To the reader: each result here is what a machine-learned model estimates the named functional would give, not a calculation or measurement. Some random noise has been added.

For the Zr3Si2/germanium(111) interface with an interstitial ruthenium atom (remark: an idealized interface), the segregation energy (dopant energy at the best interface site minus that inside the semiconductor) expected from estimated r2SCAN meta-GGA is -2.7 eV.
We consider a complex of a Te substitutional on O and a Zn interstitial defect in α-quartz germanium dioxide, for which the estimated HSE06 hybrid DFT E_bind for neutral defects (positive means attraction) is -0.8 eV.
System: an extra titanium atom between lattice sites located at the SiGe(001)/Si0.2Ti0.8O2 boundary (remark: an idealized interface; a learned potential made the glass); functional: estimated r2SCAN meta-GGA; segregation energy per atom (most stable interface position minus a position inside the semiconductor): about -3.65 eV.
Using estimated r2SCAN+rVV10, we find that the work of separation (relaxed, with the impurity staying on whichever surface gives the lower energy) for osmium(0001) deposited over 2/3 ML of chlorine on germanium dioxide (110) (rutile type) (remark: this method failed a lab check: a work of adhesion's change between two substrates) is 0.9 J m⁻².
As for a Re-on-Mg substitution paired with a Sb-on-O substitution in MgO (Fm-3m), the pairing energy (neutral pair from neutral constituents, positive = bound) with estimated HSE06 hybrid DFT comes out at 4.7 eV.
Going by estimated r2SCAN+rVV10, the interfacial work of separation for Ti-ended 211 MAX-type Ti2AlC(0001) coated with silver(111), with 7.8 atoms/nm² of sulfur at the boundary (remark: this method has passed no lab check, and failed one on pairs that react) should be about 0.8 J m⁻².
Checked the estimated r2SCAN meta-GGA segregation energy (best interface site versus semiconductor bulk, negative values favour pile-up) for tellurium substituting for Si at an interface site in the Al0.5Ca0.5O0.91N0.23/Si3Ge(001) stack (remark: an idealized interface; a learned potential made the glass) and got -1.1 eV.
Estimated r2SCAN meta-GGA predicts the work of adhesion (energy per area to part the interface into relaxed surfaces, leaving the impurity where the energy is lower) for an overlayer of titanium nitride (001) on hafnium oxide (101) (tetragonal zirconia type) with 6.7 atoms/nm² of fluorine at the buried interface (remark: not checked against measurements) to be 1.3 J m⁻².
System: substitutional bromine on the Se site adjacent to substitutional manganese on the Mo site in 1L molybdenum diselenide; functional: estimated HSE06 hybrid DFT; defect-pair binding energy (all species neutral, positive for attraction): about 1.58 eV.
For scandium on the germanium site neighboring lanthanum on the germanium site (ScGe–LaGe) in zinc-blende Si₀.₅Ge₀.₅ (F4̄3m, atomically ordered alloy), the estimated HSE06 hybrid DFT binding energy (neutral pair from neutral constituents, isolated defects minus complex) is 1.2 eV.
